Surrogate-model predictions

compound; space group; case; method; remark; result
zincblende InP; F4̄3m, No. 216; Li replacing In complexed with Ga replacing P; ML-HSE06 hybrid DFT; shallow levels aren't counted; (0/2+) level relative to the valence band maximum 0.72 eV
BN; F4̄3m, No. 216; P replacing N complexed with As replacing N; estimated HSE06 hybrid DFT; shallow levels aren't counted; (+/2+) level relative to the valence band maximum 0.98 eV
monoclinic ZrO2; P21/c; In on Zr's site next to Si on Zr's site; estimated HSE06 hybrid DFT; shallow levels aren't counted; (0/+) level relative to the valence band maximum 0.58 eV
alpha-BeO; -; interstitial Na atom complexed with an interstitial H atom; ML-HSE06 hybrid DFT; shallow levels aren't counted; (2-/0) level relative to the valence band maximum 9.12 eV